Estimated by a model fitted to DFT

BaMoO<sub>3</sub>(110)/CaSnF<sub>6</sub>(01-12) junction by ML-r2SCAN+rVV10 (remark: this method failed a lab check: work of separation) => work of separation 1.4 J/m²
β-Co(110)/Rh<sub>2</sub>O<sub>3</sub>(001) junction by ML-r2SCAN+rVV10 (remark: this method failed a lab check: work of separation) => work of separation 3.5 J/m²
Ru(0001) on In2O3(11−20) (corundum structure) by ML-r2SCAN+rVV10 (remark: this method failed a lab check: a work of adhesion's change between two substrates) => work of separation 2.1 J/m²
NbAs<sub>2</sub>(20-1)/Ac(111) junction by ML-r2SCAN+rVV10 => work of separation 2.5 J/m²
ScAl<sub>3</sub>(110)/SrTiO<sub>3</sub>(110) junction by ML-r2SCAN+rVV10 (remark: this method failed a lab check: work of separation) => work of separation 1.9 J/m²
YF<sub>3</sub>(010)/FeSe<sub>2</sub>(001) junction by ML-r2SCAN+rVV10 => work of separation 0.4 J/m²
I-4 Ni3P(100) on P4/mmm TiAlN2(001) [rock salt (100)] by ML-r2SCAN+rVV10 => work of separation 2.9 J/m²
Sr(001) coating on ZnTiO<sub>3</sub>(10−14) by ML-r2SCAN+rVV10 (remark: this method failed a lab check: a work of adhesion's change between two substrates) => work of separation 1.5 J/m²
TaSb<sub>2</sub>(10-1)/Au(100) junction by ML-r2SCAN+rVV10 => work of separation 1.5 J/m²
Rh(111)/ZrS<sub>2</sub>(0001) junction by ML-r2SCAN+rVV10 (remark: this method failed a lab check: work of separation) => work of separation 1.6 J/m²
TlAgTe(100)/InF<sub>3</sub>(10-14) junction by ML-r2SCAN+rVV10 => work of separation 0.7 J/m²
P6422 TaSi2(10-10) on I-42d CuGaS2(110) by ML-r2SCAN+rVV10 (remark: this method failed a lab check: work of separation) => work of separation 1.7 J/m²
SrGa<sub>4</sub>O<sub>7</sub>(100)/PbO(100) junction by ML-r2SCAN+rVV10 => work of separation 0.6 J/m²
LaRu<sub>2</sub>(110)/triclinic HfZrO<sub>4</sub>(001) [baddeleyite (001)] junction by ML-r2SCAN+rVV10 (remark: this method failed a lab check: work of separation) => work of separation 2.1 J/m²
Co<sub>2</sub>FeAl(100)/LuMg(100) junction by ML-r2SCAN+rVV10 => work of separation 3.8 J/m²
YGa<sub>2</sub>(11-20)/NaBr(110) junction by ML-r2SCAN+rVV10 (remark: this method failed a lab check: work of separation) => work of separation 0.5 J/m²